Estimates from a network trained on simulations for known or invented materials (not calculations):

Ca1 Ga2 Mg6 (#12) | ML-r2SCAN | lowest plasmon 11.6 eV